{"compound": "CaAg/H-terminated diamond(110) metal-semiconductor junction", "method": "ML-DFT-r2SCAN", "interface energy [J/m²]": -0.31}
{"compound": "YSb/Si(100) metal-semiconductor junction", "method": "ML-DFT-r2SCAN", "interface energy [J/m²]": 1.01}